# Values estimated by a neural network for real and hypothetical materials (not calculations)

[ML-r2SCAN with HSE06 band edges] LaBiMgSiO6 in P42cm, W on La's site (remark: further charges may be stable): (+1/0) CTL above the VBM = 2.9 eV
[ML-r2SCAN with HSE06 band edges] B₈O in P1̄, B interstitial (remark: further charges may be stable): (+1/0) CTL above the VBM = 2.1 eV
[ML-DFT-HSE06] Na₃Ag₃W₂O₆F₆ in R3̄, interstitial H (remark: further charges may be stable): (+1/0) CTL above the VBM = 2.6 eV
[ML-DD-RSH-CAM] Na₂ZnSi₃O₈ in P2₁, substitutional F impurity at the O site (remark: further charges may be stable): (+1/0) CTL above the VBM = 7.5 eV
[ML-r2SCAN with HSE06 band edges] magnesium titanium trioxide (MgTiO₃) in R3c, interstitial H (remark: further charges may be stable): (+1/0) CTL above the VBM = 4.2 eV
[ML-DFT-HSE06] SiOF₂ in P1̄, F interstitial (remark: further charges may be stable): (+1/0) CTL above the VBM = 0.9 eV
[ML-r2SCAN with HSE06 band edges] W2As4Te3Se in Pm, Nb on W's site (remark: further charges may be stable): (+1/0) CTL above the VBM = 0.1 eV
[ML-r2SCAN with HSE06 band edges] trilithium vanadate (Li₃VO₄) in P6̄m2, O-site vacancy (remark: further charges may be stable): (+1/0) CTL above the VBM = 3.7 eV
[ML-r2SCAN with HSE06 band edges] Ca₂C in Fm3̄m, Ca interstitial (remark: further charges may be stable): (+1/0) CTL above the VBM = 1.2 eV
[ML-r2SCAN+rVV10 with HSE06 band edges] AuPS₄ in P1̄, substitutional O impurity at the S site (remark: further charges may be stable): (+1/0) CTL above the VBM = 0.0 eV
[ML-DFT-HSE06] In3PO4 in P63, Mg on In's site (remark: further charges may be stable): (+1/0) CTL above the VBM = 0.7 eV
[ML-r2SCAN with HSE06 band edges] ZnSiAsSb in Cc, Si-site vacancy (remark: further charges may be stable): (+1/0) CTL above the VBM = 0.1 eV
[ML-DFT-HSE06] tantalum oxide nitride (TaON) in C2/m, substitutional W impurity at the Ta site (remark: further charges may be stable): (+1/0) CTL above the VBM = 2.8 eV
[ML-r2SCAN with HSE06 band edges] LuBiO₃ in Pnma, substitutional H impurity at the O site (remark: further charges may be stable): (+1/0) CTL above the VBM = 2.7 eV
[ML-DFT-HSE06] CuGa₂AsSe₂ in I4̄m2, substitutional Br impurity at the Se site (remark: further charges may be stable): (+1/0) CTL above the VBM = 0.9 eV
[ML-r2SCAN with HSE06 band edges] SrMg3SiN4 in I41/a, S on N's site (remark: further charges may be stable): (+1/0) CTL above the VBM = 3.6 eV
[ML-DFT-HSE06] Li₅ReN₄ in Pmmn, Re interstitial (remark: further charges may be stable): (+1/0) CTL above the VBM = 2.7 eV
[ML-r2SCAN+rVV10 with HSE06 band edges] Bi₂TeS₂ in R3m, interstitial H (remark: further charges may be stable): (+1/0) CTL above the VBM = 1.2 eV
[ML-DFT-HSE06] lanthanum gallium oxide (LaGaO₃) in Pnma, O interstitial (remark: further charges may be stable): (+1/0) CTL above the VBM = 0.7 eV
[ML-DFT-r2SCAN] carborundum (SiC) in P6₃mc, substitutional S impurity at the C site (remark: further charges may be stable): (+1/0) CTL above the VBM = 2.6 eV
[ML-r2SCAN+rVV10 with HSE06 band edges] InAlS₃ in Cmc2₁, S-on-Al antisite (remark: further charges may be stable): (+1/0) CTL above the VBM = 1.2 eV
[ML-DD-RSH-CAM] SnGeS₃ in Pnma, S-on-Ge antisite (remark: further charges may be stable): (+1/0) CTL above the VBM = 0.6 eV
[ML-DFT-HSE06] CaTeO4 in I41/a, La on Ca's site (remark: further charges may be stable): (+1/0) CTL above the VBM = 3.9 eV
[ML-r2SCAN with HSE06 band edges] SrCN2 in R-3m, Cu on N's site (remark: further charges may be stable): (+1/0) CTL above the VBM = 1.5 eV
[ML-DFT-HSE06] bismuth orthophosphate (BiPO₄) in Pmn2₁, substitutional Zr impurity at the Bi site (remark: further charges may be stable): (+1/0) CTL above the VBM = 3.7 eV
[ML-DFT-HSE06] Ag3NbTe2S2 in Cmm2, Pm on Ag's site (remark: further charges may be stable; 4f levels left out): (+1/0) CTL above the VBM = 1.0 eV
[ML-DD-RSH-CAM] TiGeTe₆ in C2/m, substitutional O impurity at the Te site (remark: further charges may be stable): (+1/0) CTL above the VBM = 0.1 eV
[ML-r2SCAN with HSE06 band edges] SrCaGe in Pnma, substitutional Sm impurity at the Ca site (remark: further charges may be stable; 4f levels left out): (+1/0) CTL above the VBM = 0.9 eV
[ML-DFT-HSE06] KNaLaNbO₅ in P4/nmm, substitutional W impurity at the Nb site (remark: further charges may be stable): (+1/0) CTL above the VBM = 4.1 eV
[ML-r2SCAN with HSE06 band edges] KSbTeO6 in P-6c2, Te vacancy (remark: further charges may be stable): (+1/0) CTL above the VBM = 2.2 eV
[ML-r2SCAN+rVV10 with HSE06 band edges] Zn2Sn2As3P in C2, P vacancy (remark: further charges may be stable): (+1/0) CTL above the VBM = 0.4 eV
[ML-DFT-HSE06] P₂Hf₂O₅Se₂ in I4/mmm, Hf-on-P antisite (remark: further charges may be stable): (+1/0) CTL above the VBM = 1.7 eV